Surrogate-model predictions

{"compound": "cubic ScPt (110) on a monoclinic Nb2Se (001) substrate", "method": "surrogate r²SCAN+rVV10", "work of separation [J m⁻²]": 1.64}